A fitted model's guesses for real and hypothetical materials

## Cs2Cu3VO4 (space group Ibam)
ML-r²SCAN+U results
bulk modulus: 27.6 GPa

## Mg3Pt3Au2Sb (space group Imm2)
ML-r2SCAN results
bulk modulus: 123 GPa

## Zr9Zn6Co4Sn4 (space group Cmmm)
ML-r²SCAN+rVV10 results
bulk modulus: 120 GPa

## NbTh4C5 (space group Amm2)
ML-r2SCAN results
bulk modulus: 151 GPa

## Sr6OS5 (space group C2/m)
ML-r²SCAN+rVV10 results
bulk modulus: 56 GPa

## Ta6Sn5 (space group C2/c)
ML-r2SCAN results
bulk modulus: 147 GPa

## Ag5SnGe (space group P4/mmm)
ML-r2SCAN results
bulk modulus: 86 GPa

## Pb6Ge2AsTe3 (space group P-1)
ML-r2SCAN results
bulk modulus: 37.4 GPa

## ZnGa3Cu11Ge8 (space group Fmm2)
ML-r2SCAN results
bulk modulus: 106 GPa

## C22H18Co4Br4N4S2 (space group P-1)
ML-r²SCAN+rVV10 results
bulk modulus: 14.4 GPa

## Ga5S8 (space group C2/m)
ML-r2SCAN results
bulk modulus: 37.7 GPa

## Hf2Ag21B6 (space group Fm-3m)
ML-r2SCAN results
bulk modulus: 128 GPa